crystal; symmetry; theory; spin polarization ratio at the Fermi energy (absolute value) [%]
Mn11Fe2Ru4Pt3; Cmmm; ML-r2SCAN; 1.0